formula	space group	functional	remark	result
CaLa2Mg	P4mm	ML-DFT (r2SCAN)	-	predicted band gap 0.00 eV
Mg14AlNi2AgPd5	P4/mmm, #123	ML-DFT (r2SCAN)	-	formation energy -0.37 eV/atom
a-SiO2/a-HfO2 interface with Ga–Ra oxide interlayer (cation ratio 50:50)	-	ML-DFT (r2SCAN)	a learned potential made the glass; this method failed a lab check; the HfO2 is largely crystalline	threshold shift -0.662 V
CoVO4 (010) surface	Pnna, #52	ML-r2SCAN+rVV10	-	ionization potential 7.70 eV
Ti3IrO8	R-3m, #166	ML-r2SCAN+rVV10	-	plasma frequency 1.08 eV
amorphous Be2Al2O5 on GaN	-	ML-r2SCAN with hybrid band edges	a learned potential made the glass; this method failed a lab check	electron barrier 2.85 eV
CoPd2Pt	P4/mmm	ML-DFT (r2SCAN)	-	formation energy -0.05 eV/atom
amorphous Si56Al29Sr15 oxynitride with 18% N	-	an ML model of a learned potential	-	density 2.92 g/cm³
a-GeTeSe (atomic ratio Ge:Te:Se = 58:29:13)	-	ML-DFT (r2SCAN)	a learned potential made the glass	static dielectric constant 27.0
ScAl7O12	P6_3mc, #186	ML-r2SCAN0	-	electronic permittivity 3.04
Tc in Ru at 400 K	-	ML-DFT (r2SCAN)	-	free energy of segregation to grain boundaries -0.10 eV
CdSTe (37.5% Te)–Al0.25Ga0.75As0.125Sb0.875 heterointerface, pseudomorphic on GaAs(001)	-	ML-HSE06 with spin–orbit coupling	this method failed a lab check	hole barrier from the first layer into the second -1.13 eV